# Neural-network predictions for materials that may not exist (not calculations)

melt-quenched amorphous (Lu2O3)0.6(SiO2)0.4 by ML-r2SCAN+rVV10 (remark: a learned potential made the glass) → density 7.69 g/cm³